Rough figures, taken from calculations and perturbed at random.

Question: For a N-on-O substitution complexed with a Sr-on-La substitution in rhombohedral LaAlO3, what is the metastable transition level (+3/+4) below Ec in approximate HSE06? Answer: about 4.85 eV.
Property: metastable acceptor level (-1/0) below Ec; system: an Al-on-Hf substitution complexed with a Cu interstitial defect in m-HfO2; approximate HSE06 value: about 0.2 eV.
Evaluating the E_rel (In site, In0.5Ga0.5P interior, main interface site = 0) for substitutional Cd on the Ga or In site at the In0.5Ga0.5P/GaAs(001) heterointerface (1.56×10¹⁴ per cm²) with approximate r2SCAN gives about 0.26 eV.
For a system consisting of P42/mnm MgF2(110) on Fm-3m K2S(110), the approximate r²SCAN+rVV10 with HSE06 band edges Ev(MgF2) - Ev(K2S) is about -4.87 eV.
According to approximate r²SCAN with HSE06 band edges, the ΦBn for Pt2Si on Si(110), with segregated As (remark: this method failed its lab check) equals 0.70 eV.
For reference, the approximate LDA (VASP, on a learned potential's structure, spin orbit: True) ΔE_seg per defect for a Σ19(331) grain boundary in Ir with P in hole 1 is about -2.20 eV.
Here the Ev(ZnS0.9375Se0.0625) - Ev(ZnS0.75Se0.25) for ZnS0.9375Se0.0625/ZnS0.75Se0.25 on ZnS0.9375Se0.0625(001) is given by approximate HSE06+SOC as -0.12 eV.
